Estimates for ideal, clean interfaces

crystal & method & remark & interfacial work of separation [J m⁻²] \\
\hline
cubic V3Sn(100) on top of scheelite-type HfGeO4(001) & ML-predicted r²SCAN+rVV10 & this method failed a lab check: work of separation & 2.6 \\